Estimates for ideal, clean interfaces

ML-predicted r²SCAN+rVV10 predicts that Pbca ZnAs(001) on P212121 BaGeO3(001) has an interfacial work of separation of 0.67 J/m^2. ML-predicted r²SCAN+rVV10 gives hexagonal Zn(0001)/tetragonal MgSb$_2$O$_6$(100) (remark: this method failed a lab check: work of separation) an interfacial work of separation of 1.29 J/m^2. ML-predicted r²SCAN+rVV10 predicts that cubic InP(100)/cubic ZnGa$_2$O$_4$(100) has an interfacial work of separation of 2.29 J/m^2. ML-predicted r²SCAN+rVV10 gives P4/mmm MnIr(110) on Fd-3m HfMo2(110) an interfacial work of separation of 4.65 J/m^2. ML-predicted r²SCAN+rVV10 predicts that Cmcm Pd3S(001) on Pnnm PtO2(010) (remark: this method failed a lab check: work of separation) has an interfacial work of separation of 2.16 J/m^2. ML-predicted r²SCAN+rVV10 gives a Zn(0001)/Li$_2$SiO$_3$(100) stack (remark: this method failed a lab check: a work of adhesion's change between two substrates) an interfacial work of separation of 0.48 J/m^2. ML-predicted r²SCAN+rVV10 predicts that tetragonal TiAl$_3$(001)/cubic PdCu$_3$(111) has an interfacial work of separation of 3.64 J/m^2. ML-predicted r²SCAN+rVV10 gives tetragonal V$_3$B$_2$(100)/trigonal HfS$_2$(0001) (remark: this method failed a lab check: work of separation) an interfacial work of separation of 1.84 J/m^2. ML-predicted r²SCAN+rVV10 predicts that I4/mcm Ta2B(001) on Fm-3m Th(100) has an interfacial work of separation of 3.23 J/m^2. ML-predicted r²SCAN+rVV10 gives cubic K(111)/cubic LuS(100) an interfacial work of separation of 0.33 J/m^2. ML-predicted r²SCAN+rVV10 gives cubic Mo(111)/cubic SmRh(111) an interfacial work of separation of 4.07 J/m^2. ML-predicted r²SCAN+rVV10 predicts that Fddd BaAu2P4(111) on R3m Sb2TeSe2(0001) has an interfacial work of separation of 0.6 J/m^2. ML-predicted r²SCAN+rVV10 predicts that P63/mmc Pt2Si3(0001) on Cmcm HfTe5(010) has an interfacial work of separation of 0.78 J/m^2. ML-predicted r²SCAN+rVV10 gives an Al$_3$Sc(111)/Nb$_2$C(0001) stack (remark: this method has passed no lab check, and failed one on pairs that react) an interfacial work of separation of 3.86 J/m^2. ML-predicted r²SCAN+rVV10 gives orthorhombic TiSi(001)/cubic YPd$_3$(110) an interfacial work of separation of 3.4 J/m^2. ML-predicted r²SCAN+rVV10 predicts that hexagonal MnBi(10$\bar{1}$0)/cubic NbFeSb(110) (remark: this method failed a lab check: work of separation) has an interfacial work of separation of 2.24 J/m^2. ML-predicted r²SCAN+rVV10 predicts that cubic HfW$_2$(100)/cubic V(100) has an interfacial work of separation of 5.09 J/m^2. ML-predicted r²SCAN+rVV10 gives hexagonal Os(0001)/monoclinic SrBiO$_3$(011) (remark: this method failed a lab check: work of separation) an interfacial work of separation of 1.78 J/m^2. ML-predicted r²SCAN+rVV10 predicts that monoclinic Ni$_3$Sn$_4$(001)/hexagonal NbN(10$\bar{1}$0) has an interfacial work of separation of 1.95 J/m^2. ML-predicted r²SCAN+rVV10 gives orthorhombic YGe$_3$(021)/cubic Ni$_3$Ge(100) an interfacial work of separation of 3.81 J/m^2. ML-predicted r²SCAN+rVV10 gives P63/mmc Ru(10-10) on P42/mnm RuO2(110) an interfacial work of separation of 2.92 J/m^2. ML-predicted r²SCAN+rVV10 predicts that cubic Ag(110)/orthorhombic Au$_2$O$_3$(110) (remark: this method failed a lab check: work of separation) has an interfacial work of separation of 2.89 J/m^2. ML-predicted r²SCAN+rVV10 predicts that hexagonal MoC(11$\bar{2}$0)/rhombohedral RbHoSe$_2$(10$\bar{1}$4) (remark: this method failed a lab check: work of separation) has an interfacial work of separation of 1.11 J/m^2. ML-predicted r²SCAN+rVV10 gives monoclinic NbSe$_3$(001)/tetragonal Sr$_3$SiO$_5$(110) (remark: this method failed a lab check: work of separation) an interfacial work of separation of 0.74 J/m^2. ML-predicted r²SCAN+rVV10 gives rhombohedral RbDyO$_2$(0001)/trigonal La$_2$O$_3$(01$\bar{1}$1) an interfacial work of separation of 0.21 J/m^2. ML-predicted r²SCAN+rVV10 predicts that P42/mnm SnO2(100) on R-3m GaGeTe(0001) has an interfacial work of separation of 0.31 J/m^2. ML-predicted r²SCAN+rVV10 predicts that tetragonal MoSi$_2$(001)/cubic ScPtSb(100) (remark: this method failed a lab check: work of separation) has an interfacial work of separation of 2.44 J/m^2. ML-predicted r²SCAN+rVV10 predicts that P4/mmm FePt(001) on I4/mmm Ba2ZrS4(001) (remark: this method failed a lab check: work of separation) has an interfacial work of separation of 1.48 J/m^2. ML-predicted r²SCAN+rVV10 predicts that trigonal Ho$_2$O$_2$Se(01$\bar{1}$1)/cubic KCl(110) has an interfacial work of separation of 0.35 J/m^2. ML-predicted r²SCAN+rVV10 predicts that cubic PdGa(100)/orthorhombic Na$_3$AgO$_2$(001) (remark: this method failed a lab check: work of separation) has an interfacial work of separation of 0.9 J/m^2. ML-predicted r²SCAN+rVV10 gives tetragonal Ta$_2$Ni(110)/orthorhombic GeSe(100) (remark: this method failed a lab check: work of separation) an interfacial work of separation of 3.28 J/m^2. ML-predicted r²SCAN+rVV10 predicts that orthorhombic TaB(010)/cubic CdTe(110) (remark: this method failed a lab check: work of separation) has an interfacial work of separation of 2.21 J/m^2.